Machine-learning estimates, not calculations

Calculations on Al on Zr's site next to K on Hf's site in HfZrO4 (space group Pc) (an ordered alloy) with ML-estimated HSE06 hybrid DFT (remark: shallow levels aren't counted) yield an acceptor ionization energy (0/-) of 1.3 eV. Calculations on an As_O-Cᵢ pair in sapphire (Al₂O₃) with estimated HSE06 hybrid DFT (remark: shallow levels aren't counted) yield an acceptor ionization energy (0/-) of 4.55 eV. Calculations on a Ca_Si-Nb_Si pair in sinoite (Si₂N₂O) with surrogate HSE06 hybrid DFT (remark: shallow levels aren't counted) yield a (-/2-) defect level above the top of the valence band of 4.72 eV. Calculations on a N_B-Cuᵢ pair in h-BN with ML-predicted HSE06 hybrid DFT (remark: shallow levels aren't counted) yield a (2+/+) defect level above the top of the valence band of 0.35 eV. Calculations on an Al_In-Beᵢ pair in InP with estimated HSE06 hybrid DFT (remark: shallow levels aren't counted) yield a (2+/0) defect level above the top of the valence band of 1.31 eV. With ML-HSE06 hybrid DFT, we obtain for a C_P-Li_Ga pair in GaP (remark: shallow levels aren't counted) an acceptor ionization energy (0/-) of 0.27 eV. With ML-HSE06 hybrid DFT, we obtain for the complex formed by an O-site vacancy and the vanadium interstitial in ZrSiO₄ (space group I4₁/amd, tetragonal) (remark: shallow levels aren't counted) a (+/0) defect level above the top of the valence band of 4.74 eV. Calculations on a Hf_Mo-V_S pair in 2H-MoS₂ with estimated HSE06 hybrid DFT (remark: shallow levels aren't counted) yield a (-/2-) defect level above the top of the valence band of 0.69 eV. With ML-predicted HSE06 hybrid DFT, we obtain for the complex formed by a Hf-for-Ga substitution and the vanadium interstitial in beta-Ga₂O₃ (space group C2/m, monoclinic) (remark: shallow levels aren't counted) a (3+/2+) defect level above the top of the valence band of 2.74 eV. Calculations on a Nb_Zr-Liᵢ pair in monoclinic ZrO₂ (space group P2₁/c, monoclinic) with ML-HSE06 hybrid DFT (remark: shallow levels aren't counted) yield a (+/0) defect level above the top of the valence band of 4.12 eV. Calculations on a Sn_Al-Crᵢ pair in AlN with surrogate HSE06 hybrid DFT (remark: shallow levels aren't counted) yield a (2+/+) defect level above the top of the valence band of 2.97 eV. With ML-estimated HSE06 hybrid DFT, we obtain for a B_C-Hᵢ pair in C (space group Fd3̄m, cubic) (remark: shallow levels aren't counted) an acceptor ionization energy (0/-) of 3.82 eV. With surrogate HSE06 hybrid DFT, we obtain for a V_O-Cuᵢ pair in ferroelectric orthorhombic HfO₂ (remark: shallow levels aren't counted) a (-/2-) defect level above the top of the valence band of 5.4 eV. Calculations on Pt on C's site next to interstitial F in 4H-SiC (space group P63mc) with ML-predicted HSE06 hybrid DFT (remark: shallow levels aren't counted) yield a (2+/+) defect level above the top of the valence band of 0.74 eV. With ML-predicted HSE06 hybrid DFT, we obtain for Mg on Ti's site next to Ta on Ti's site in rutile TiO2 (space group P42/mnm) (remark: shallow levels aren't counted) a (-/2-) defect level above the top of the valence band of 3.23 eV. With ML-estimated HSE06 hybrid DFT, we obtain for a Be_Si-Zn_Ge pair in zinc blende Si₀.₅Ge₀.₅ (space group F4̄3m, cubic) (ordered alloy) (remark: shallow levels aren't counted) a (2-/3-) defect level above the top of the valence band of 0.51 eV.